Surrogate-model predictions

An O atom at an interstitial site beside La at a Hf site in monoclinic HfO2 (P21/c) was studied in surrogate HSE06, where its pair binding energy at total charge +1 equals 1.25 eV.

A Ni atom at an interstitial site beside S on the Si site in diamond cubic Si (Fd-3m) was studied in estimated HSE06, where its reaction energy gain for S_Si(+1) + Ni_i(0) → S_Si–Ni_i(+1) equals 0.2 eV.